Machine-learning estimates, not calculations

Formula	Space group	System	Theory	Remark	Result
HfO2	Pca21	Si on Hf's site next to interstitial Co	ML-HSE06	shallow levels aren't counted	(-1/-2) thermodynamic transition level above the valence band edge 5.11 eV
boron arsenide	F-43m	manganese hopping between interstitial positions, zinc-blende, singly positive	estimated r2SCAN	-	migration barrier 1.85 eV
diamond (carbon)	-	I(C)–O(C) pair	estimated HSE06	-	binding energy Eb (positive means attraction) for I(C)[+1] + O(C)[0] → (I(C)-O(C))[+1] 5.7 eV
zirconium silicate	I4_1/amd	niobium hopping between interstitial positions, zircon-type, doubly positive	estimated r2SCAN	-	migration barrier 0.58 eV
β-Ga2O3	C2/m	Mo on Ga's site next to interstitial Cr	surrogate HSE06	-	binding energy Eb (positive means attraction) for Fermi level at the conduction band minimum 0.54 eV
zirconia	P4_2/nmc	manganese hopping between interstitial positions, tetragonal, doubly positive	surrogate HSE06	-	migration barrier 2.08 eV
bixbyite indium oxide	-	Be(In)–Sc(In) pair	estimated HSE06	-	binding energy Eb (positive means attraction) for Be(In)[+1] + Sc(In)[0] → (Be(In)-Sc(In))[+1] 0.28 eV
h-boron nitride	-	N(B)–Cr(i) pair	ML-predicted HSE06	-	binding energy Eb (positive means attraction) for N(B)[0] + Cr(i)[0] → (N(B)-Cr(i))[0] 3.71 eV
silicon carbide	F-43m	indium hopping between interstitial positions, 3C, singly positive	estimated r2SCAN	-	migration barrier 2.33 eV
Si2N2O	Cmc21	La on Si's site next to Y on Si's site	estimated HSE06	-	binding energy Eb (positive means attraction) for Fermi level at the conduction band minimum -0.37 eV
zircon-type hafnium silicate	-	Mo(Si)–V(O) pair	ML-HSE06	-	binding energy Eb (positive means attraction) for Mo(Si)[0] + V(O)[0] → (Mo(Si)-V(O))[0] 1.56 eV
cadmium telluride	-	Br(Te)–In(Cd) pair	ML-predicted HSE06	-	binding energy Eb (positive means attraction) for Fermi level in the middle of the gap -0.28 eV
α-alumina	R-3c	Re(Al)–Ti(Al) pair	surrogate HSE06	shallow levels aren't counted	(+5/+4) thermodynamic transition level above the valence band edge 0.23 eV
2H-tungsten diselenide	-	Mg(W)–P(W) pair	ML-HSE06	shallow levels aren't counted	(-2/-3) thermodynamic transition level above the valence band edge 1.35 eV
alpha-quartz silica	P3_221	Ga(O)–K(Si) pair	surrogate HSE06	-	binding energy Eb (positive means attraction) for Ga(O)[+1] + K(Si)[-2] → (Ga(O)-K(Si))[-1] 6.09 eV
zinc-blende SiGe	F-43m	N(Si)–Sn(Ge) pair, alloy in an ordered configuration	estimated HSE06	-	binding energy Eb (positive means attraction) for N(Si)[+1] + Sn(Ge)[0] → (N(Si)-Sn(Ge))[+1] 0.47 eV